Estimates from a network trained on simulations for possibly hypothetical materials (not calculations).

We ran ML-r2SCAN+U+rVV10 on Fe7CrMo12O48 [R3] and found that its predicted minimum vertical gap between the valence and conduction bands is 2.2 eV.
When Ga2RuO5 [P-1] is calculated with ML-r2SCAN, the predicted minimum vertical gap between the valence and conduction bands is 0.4 eV.
When cesium neodymium tetraphosphate (CsNdP4O12) [P2_1] is calculated with ML-r2SCAN (remark: 4f levels left out), the predicted minimum vertical gap between the valence and conduction bands is 6.3 eV.
We ran ML-HSE06 on PdNiCl6 [C2/c] and found that its predicted minimum vertical gap between the valence and conduction bands is 2.2 eV.